Machine-learning estimates, not calculations

[estimated r2SCAN+rVV10] MoS2(0001) (R3m)/Li3P(0001) (P6_3/mmc): ideal work of separation = 0.38 J m-2
[estimated r2SCAN+rVV10] MoS2(0001) (R3m)/ZnCN2(110) (I-42d): ideal work of separation = 0.3 J m-2
[estimated r2SCAN+rVV10] Pt(111) (Fm-3m)/Zr3Al3C5(0001) (P6_3/mmc): ideal work of separation = 4.42 J m-2
[estimated r2SCAN+rVV10] Au(111) on top of Li2O(111) (antifluorite type) (remark: this method failed a lab check: a work of adhesion's change between two substrates): ideal work of separation = 0.64 J m-2